| Formula | Space group | Theory | Photon energy at which the direct absorption coefficient reaches 10 μm⁻¹ [eV] |
|---|---|---|---|
| BaGa2GeS6 | #15 | ML-r2SCAN+rVV10 shifted to the HSE06 gap | 3.85 |
| Rb4Li6Cl5F5 | #12 | ML-r2SCAN+rVV10 shifted to the HSE06 gap | 7.99 |